the In0.125Ga0.875As0.25Sb0.75–In0.0625Al0.9375As0.1875Sb0.8125 heterointerface (substrate: InAs(001)) was studied in ML-HSE06 + SOC (remark: this method failed a lab check), where its CBO (In0.0625Al0.9375As0.1875Sb0.8125 relative to In0.125Ga0.875As0.25Sb0.75) equals 0.7 eV.
the InAs–In0.8125Ga0.1875As heterointerface (substrate: InAs0.75P0.25(001)) was studied in ML-HSE06 + SOC (remark: this method failed a lab check), where its CBO (In0.8125Ga0.1875As relative to InAs) equals 0.0 eV.
the InP–Hg0.375Zn0.625S0.6875Se0.3125 heterointerface (substrate: InP(110)) was studied in ML-HSE06 + SOC (remark: this method failed a lab check), where its CBO (Hg0.375Zn0.625S0.6875Se0.3125 relative to InP) equals -0.5 eV.
Si0.6875Ge0.3125/Si0.625Ge0.375 on Si0.25Ge0.75(001) was studied in ML-HSE06 + SOC (remark: this method failed a lab check), where its CBO (Si0.625Ge0.375 relative to Si0.6875Ge0.3125) equals 0.1 eV.
the InSb–In0.1875Al0.25Ga0.5625As0.875Sb0.125 heterointerface (substrate: GaAs(001)) was studied in ML-HSE06 + SOC (remark: this method failed a lab check), where its CBO (In0.1875Al0.25Ga0.5625As0.875Sb0.125 relative to InSb) equals 0.4 eV.
the GaAs0.0625Sb0.9375–InAs0.625P0.375 heterointerface (substrate: GaSb(001)) was studied in ML-HSE06 + SOC (remark: this method failed a lab check), where its CBO (InAs0.625P0.375 relative to GaAs0.0625Sb0.9375) equals -0.6 eV.
Within ML-HSE06 + SOC, the In0.375Al0.625As0.4375Sb0.5625–Zn0.875Cd0.125S0.125Te0.875 heterointerface (substrate: GaAs(001)) (remark: this method failed a lab check) is found to have a CBO (Zn0.875Cd0.125S0.125Te0.875 relative to In0.375Al0.625As0.4375Sb0.5625) of 0.2 eV.
Within ML-HSE06 + SOC, the In0.75Al0.25P–In0.125Al0.3125Ga0.5625As0.625P0.375 heterointerface (substrate: GaAs(001)) (remark: this method failed a lab check) is found to have a CBO (In0.125Al0.3125Ga0.5625As0.625P0.375 relative to In0.75Al0.25P) of 0.1 eV.
Within ML-HSE06 + SOC, GaSb/In0.625Al0.375As0.4375P0.5625 on InP(001) (remark: this method failed a lab check) is found to have a CBO (In0.625Al0.375As0.4375P0.5625 relative to GaSb) of -0.3 eV.
In0.5Ga0.5P/In0.25Al0.6875Ga0.0625As0.875P0.125 on GaAs(001) was studied in ML-HSE06 + SOC (remark: this method failed a lab check), where its CBO (In0.25Al0.6875Ga0.0625As0.875P0.125 relative to In0.5Ga0.5P) equals 0.0 eV.
the ZnSe0.9375Te0.0625–Ge heterointerface (substrate: GaAs(110)) was studied in ML-HSE06 + SOC (remark: this method failed a lab check), where its CBO (Ge relative to ZnSe0.9375Te0.0625) equals -0.1 eV.
Within ML-HSE06 + SOC, the In0.4375Al0.5625As–In0.1875Al0.8125As0.5625Sb0.4375 heterointerface (substrate: GaSb(001)) (remark: this method failed a lab check) is found to have a CBO (In0.1875Al0.8125As0.5625Sb0.4375 relative to In0.4375Al0.5625As) of 0.5 eV.
the Al0.5625In0.4375N–In0.0625Al0.9375N heterointerface (substrate: AlN(10−10)) was studied in ML-HSE06 + SOC (remark: this method failed a lab check), where its CBO (In0.0625Al0.9375N relative to Al0.5625In0.4375N) equals 1.4 eV.
Al0.9375Ga0.0625As0.375Sb0.625/Al0.5Ga0.5Sb on Al0.6875Ga0.3125As0.625Sb0.375(001) was studied in ML-HSE06 + SOC (remark: this method failed a lab check), where its CBO (Al0.5Ga0.5Sb relative to Al0.9375Ga0.0625As0.375Sb0.625) equals 0.0 eV.
the In0.5Ga0.5As–AlAs heterointerface (substrate: GaAs(001)) was studied in ML-HSE06 + SOC (remark: this method failed a lab check), where its CBO (AlAs relative to In0.5Ga0.5As) equals 0.5 eV.
the Ge–In0.0625Ga0.9375As0.9375P0.0625 heterointerface (substrate: Si0.71875Ge0.28125(001)) was studied in ML-HSE06 + SOC (remark: this method failed a lab check), where its CBO (In0.0625Ga0.9375As0.9375P0.0625 relative to Ge) equals -0.1 eV.
the InP–MgSe0.9375Te0.0625 heterointerface (substrate: GaSb(110)) was studied in ML-HSE06 + SOC (remark: this method failed a lab check), where its CBO (MgSe0.9375Te0.0625 relative to InP) equals 1.0 eV.
Within ML-HSE06 + SOC, the CdSe–Cd0.875Mg0.125Se0.25Te0.75 heterointerface (substrate: CdTe(001)) (remark: this method failed a lab check) is found to have a CBO (Cd0.875Mg0.125Se0.25Te0.75 relative to CdSe) of 0.5 eV.
Within ML-HSE06 + SOC, the AlAs0.0625P0.0625Sb0.875–Cd0.625Mg0.375S0.5Se0.5 heterointerface (substrate: InP(110)) (remark: this method failed a lab check) is found to have a CBO (Cd0.625Mg0.375S0.5Se0.5 relative to AlAs0.0625P0.0625Sb0.875) of -0.6 eV.
the ZnSe0.8125Te0.1875–Al0.8125Ga0.1875As0.9375P0.0625 heterointerface (substrate: GaAs(001)) was studied in ML-HSE06 + SOC (remark: this method failed a lab check), where its CBO (Al0.8125Ga0.1875As0.9375P0.0625 relative to ZnSe0.8125Te0.1875) equals 0.2 eV.
Within ML-HSE06 + SOC, the GaAs0.125Sb0.875–AlAs0.25Sb0.75 heterointerface (substrate: In0.25Al0.75As(001)) (remark: this method failed a lab check) is found to have a CBO (AlAs0.25Sb0.75 relative to GaAs0.125Sb0.875) of -0.1 eV.
the In0.3125Ga0.6875As–In0.1875Al0.8125As0.8125P0.1875 heterointerface (substrate: GaAs(001)) was studied in ML-HSE06 + SOC (remark: this method failed a lab check), where its CBO (In0.1875Al0.8125As0.8125P0.1875 relative to In0.3125Ga0.6875As) equals 0.4 eV.
Within ML-HSE06 + SOC, the Hg0.25Zn0.75S0.0625Te0.9375–Hg0.25Mg0.75Se heterointerface (substrate: InP(001)) (remark: this method failed a lab check) is found to have a CBO (Hg0.25Mg0.75Se relative to Hg0.25Zn0.75S0.0625Te0.9375) of -0.5 eV.
AlAs0.875Sb0.125/ZnS0.6875Te0.3125 on Si0.03125Ge0.96875(001) was studied in ML-HSE06 + SOC (remark: this method failed a lab check), where its CBO (ZnS0.6875Te0.3125 relative to AlAs0.875Sb0.125) equals -0.1 eV.
Within ML-HSE06 + SOC, the In0.9375Ga0.0625As–In0.5625Al0.1875Ga0.25As0.8125Sb0.1875 heterointerface (substrate: Al0.625Ga0.375Sb(001)) (remark: this method failed a lab check) is found to have a CBO (In0.5625Al0.1875Ga0.25As0.8125Sb0.1875 relative to In0.9375Ga0.0625As) of 0.3 eV.
Within ML-HSE06 + SOC, Si0.25Ge0.65625Sn0.09375/Si on Ge0.875Sn0.125(001) (remark: this method failed a lab check) is found to have a CBO (Si relative to Si0.25Ge0.65625Sn0.09375) of -0.7 eV.
the In0.4375Al0.5625As–AlAs0.0625P0.9375 heterointerface (substrate: AlAs(001)) was studied in ML-HSE06 + SOC (remark: this method failed a lab check), where its CBO (AlAs0.0625P0.9375 relative to In0.4375Al0.5625As) equals -0.5 eV.
Within ML-HSE06 + SOC, the In0.1875Al0.125Ga0.6875As–In0.125Al0.875P heterointerface (substrate: GaAs(110)) (remark: this method failed a lab check) is found to have a CBO (In0.125Al0.875P relative to In0.1875Al0.125Ga0.6875As) of -0.1 eV.
In0.25Ga0.75Sb/In0.6875Al0.0625Ga0.25As on InP0.5625Sb0.4375(001) was studied in ML-HSE06 + SOC (remark: this method failed a lab check), where its CBO (In0.6875Al0.0625Ga0.25As relative to In0.25Ga0.75Sb) equals -0.7 eV.
Within ML-HSE06 + SOC, the In0.25Ga0.75P–In0.1875Al0.0625Ga0.75As heterointerface (substrate: InP(001)) (remark: this method failed a lab check) is found to have a CBO (In0.1875Al0.0625Ga0.75As relative to In0.25Ga0.75P) of -0.4 eV.
the Al0.125Ga0.875As0.5Sb0.5–Al0.0625Ga0.9375As0.4375P0.5625 heterointerface (substrate: In0.375Al0.625As(001)) was studied in ML-HSE06 + SOC (remark: this method failed a lab check), where its CBO (Al0.0625Ga0.9375As0.4375P0.5625 relative to Al0.125Ga0.875As0.5Sb0.5) equals -0.1 eV.
Within ML-HSE06 + SOC, the InAs–AlAs0.125Sb0.875 heterointerface (substrate: GaAs(001)) (remark: this method failed a lab check) is found to have a CBO (AlAs0.125Sb0.875 relative to InAs) of 0.6 eV.